Formula & Space group & Theory & Result \\
\hline
PdIn₈Sn₂ & No. 12 & ML-DFT-r2SCAN & enthalpy of formation -0.06 eV/atom \\
CuIr₅Al₆ & No. 65 & ML-DFT-r2SCAN & shear modulus 112 GPa \\